ML-r²SCAN+U gives Ce₃(BO₃)₂Br₃ (P6₃/m) a vibrational contribution to the free energy at 298 K of 27 meV/atom.
ML-DFT-r2SCAN predicts that magnesium selenide (MgSe) (Fm-3m) has a vibrational contribution to the free energy at 298 K of -20 meV/atom.
ML-r²SCAN+rVV10 gives Ta4Fe2Co2Pt7 (R-3m) a vibrational contribution to the free energy at 298 K of -31 meV/atom.
ML-DFT-r2SCAN predicts that Ca2ZnO3 (Imm2) has a vibrational contribution to the free energy at 298 K of 24 meV/atom.
ML-DFT-r2SCAN predicts that RbLiO (I4/mmm) has a vibrational contribution to the free energy at 298 K of 7 meV/atom.
ML-DFT-r2SCAN gives CaIn₂Br₈ (C2/m) a vibrational contribution to the free energy at 298 K of -68 meV/atom.
ML-r²SCAN+rVV10 predicts that Ba₁₅TiO₁₇ (Pmm2) has a vibrational contribution to the free energy at 298 K of -17 meV/atom.
ML-DFT-r2SCAN gives K₂La₂Si₃O₁₀ (P1) a vibrational contribution to the free energy at 298 K of 46 meV/atom.
ML-DFT-r2SCAN gives monoclinic double perovskite Sr₂InNbO₆ a vibrational contribution to the free energy at 298 K of 23 meV/atom.
ML-DFT-r2SCAN predicts that CsAlAs₂Se₅ (P1) has a vibrational contribution to the free energy at 298 K of -48 meV/atom.
ML-DFT-r2SCAN gives LaBi₂O₄I (P4/mmm) a vibrational contribution to the free energy at 298 K of -7 meV/atom.
ML-r²SCAN+rVV10 gives KAlSiSe₄ (Pm) a vibrational contribution to the free energy at 298 K of -27 meV/atom.
ML-DFT-r2SCAN gives Na₈Si₇O₁₈ (R-3m) a vibrational contribution to the free energy at 298 K of 62 meV/atom.
ML-DFT-r2SCAN predicts that Mg₂FeZnNb₂ (Imm2) has a vibrational contribution to the free energy at 298 K of -11 meV/atom.
ML-r²SCAN+rVV10 predicts that Ag₂ScAlSe₄ (I-4) has a vibrational contribution to the free energy at 298 K of -44 meV/atom.
ML-r²SCAN+rVV10 predicts that CsRbPdBr₄ (Pmmm) has a vibrational contribution to the free energy at 298 K of -74 meV/atom.